Surrogate-model predictions

Q: What does ML-estimated r2SCAN+rVV10 give for TiSi2 (010) (Fddd)/Ti5Si3 (0001) (P6_3/mcm)?
A: The W_sep is 3.68 J/m2.